Estimated by a model fitted to DFT

With estimated HSE06 hybrid DFT, we obtain for a lithium–tantalum defect pair (Li$_\text{i}$–Ta$_\text{Hf}$) in HfO$_{2}$ [Pca2$_{1}$] a pairing energy (positive if bound) for E$_{F}$ at midgap of 0.01 eV.